Machine-learning estimates for materials that may not exist (not simulated directly)

[ML-r²SCAN with spin–orbit coupling] Ba2CeCu2Se5 [C2/m, monoclinic]: energy separation of the spin-split conduction bands = 0.0 meV
[ML-r²SCAN+rVV10 shifted to the HSE06 gap] C14H6K2O18Y2 [P-1, triclinic]: direct absorption onset at α = 1 μm⁻¹ = 4.46 eV